ML-r²SCAN+rVV10 with HSE06 band edges predicts that Si on the Te site in AlRaTeS in F-43m (remark: further charges may be stable) has a transition level above valence band (0/-1) of 0.93 eV.

ML-HSE06 hybrid DFT gives Ni on the As site in RbGe$_3$As$_3$ in Pnma (remark: further charges may be stable) a transition level above valence band (0/-1) of 0.32 eV.

ML-HSE06 hybrid DFT gives a Si-on-Sb antisite in CdZn$_2$Si$_3$Sb$_6$ in I-42d (remark: further charges may be stable) a transition level above valence band (0/-1) of 0.02 eV.

ML-HSE06 hybrid DFT predicts that Pd on the Si site (Pd_Si) in pabstite (BaSnSi₃O₉) (remark: further charges may be stable) has a transition level above valence band (0/-1) of 2.86 eV.

ML-r²SCAN with HSE06 band edges gives Sn on the In site in GaInAg$_2$O$_4$ in P-3m1 (remark: further charges may be stable) a transition level above valence band (0/-1) of 2.10 eV.

ML-r²SCAN with HSE06 band edges predicts that C on O's site in Ba2MgWO6 in Fm-3m (remark: further charges may be stable) has a transition level above valence band (0/-1) of 2.81 eV.

ML-DD-RSH-CAM gives Ir on Al's site in AlN in F-43m (remark: further charges may be stable) a transition level above valence band (0/-1) of 4.42 eV.

ML-HSE06 hybrid DFT gives an interstitial H atom in Mo$_3$InLiO$_8$ in P3m1 (remark: further charges may be stable) a transition level above valence band (0/-1) of 2.42 eV.

ML-HSE06 hybrid DFT gives N on the O site in zinc oxide in Fm-3m (remark: further charges may be stable) a transition level above valence band (0/-1) of 1.06 eV.

ML-r²SCAN with HSE06 band edges predicts that B on the vanadium site in yttrium orthovanadate in Cmcm (remark: further charges may be stable) has a transition level above valence band (0/-1) of 1.94 eV.

ML-DD-RSH-CAM gives a missing S atom in In$_2$CrScGe$_2$SeS$_7$ in R3 (remark: further charges may be stable) a transition level above valence band (0/-1) of 1.37 eV.

ML-DD-RSH-CAM predicts that Al on the Ga site in Ga$_4$GeSb$_2$Te in I-42m (remark: further charges may be stable) has a transition level above valence band (0/-1) of 1.15 eV.

ML-HSE06 hybrid DFT predicts that an Y-on-Cs antisite in BeYCsSe$_3$ in Cmcm (remark: further charges may be stable) has a transition level above valence band (0/-1) of 2.86 eV.

ML-HSE06 hybrid DFT gives N on the O site in orthorhombic arsenic(V) oxide (remark: further charges may be stable) a transition level above valence band (0/-1) of 2.38 eV.

ML-PBE0 predicts that Ti on the Zr site in zirconium dioxide in P2$_1$/c (remark: further charges may be stable) has a transition level above valence band (0/-1) of 4.11 eV.

ML-r²SCAN with HSE06 band edges predicts that Li on the Be site in BeCN$_2$ in I-4m2 (remark: further charges may be stable) has a transition level above valence band (0/-1) of 0.88 eV.

ML-r²SCAN+rVV10 with HSE06 band edges gives Nb on the Mo site in molybdenum ditelluride in P-6m2 (remark: further charges may be stable) a transition level above valence band (0/-1) of 0.19 eV.

ML-HSE06 hybrid DFT gives a Zn-on-C antisite in Zn$_2$H$_{18}$C$_{19}$N$_6$O$_9$ in P-1 (remark: further charges may be stable) a transition level above valence band (0/-1) of 2.97 eV.

ML-r²SCAN+rVV10 with HSE06 band edges gives Si on the Sb site in Ga$_4$Sb$_3$As in I-42m (remark: further charges may be stable) a transition level above valence band (0/-1) of 0.00 eV.

ML-r²SCAN with HSE06 band edges predicts that a missing Ca atom in Mg$_2$Ca$_2$GeSi in P4mm (remark: further charges may be stable) has a transition level above valence band (0/-1) of 0.00 eV.

ML-r²SCAN+rVV10 with HSE06 band edges gives Ru on the As site in GaInAs$_2$ in P-4m2 (remark: further charges may be stable) a transition level above valence band (0/-1) of 0.32 eV.

ML-r²SCAN with HSE06 band edges gives C on the Sb site in IrSb$_2$ in P2$_1$/c (remark: further charges may be stable) a transition level above valence band (0/-1) of 0.18 eV.

ML-r²SCAN+rVV10 with HSE06 band edges gives Fe on Y's site in Y2Se3 in Cc (remark: further charges may be stable) a transition level above valence band (0/-1) of 0.91 eV.

ML-r²SCAN with HSE06 band edges gives an Al-on-La antisite in AlZnLa$_3$S$_7$ in P6$_3$ (remark: further charges may be stable) a transition level above valence band (0/-1) of 2.66 eV.